Surrogate-model predictions for real and hypothetical materials (not simulated directly).

| Crystal | Space group | Method | N(EF) [per eV per atom] |
|---|---|---|---|
| Ca₅Al₂Ag₄Sb₃Au₃ | Pnma | ML-DFT-r2SCAN | 0.163 |
| Pd2CuSn | I4/mmm | ML-DFT-r2SCAN | 0.354 |
| V₄NC₂ | Cmcm | ML-DFT-r2SCAN | 0.572 |
| MnAlGe₂ | Cmcm | ML-DFT-r2SCAN | 0.306 |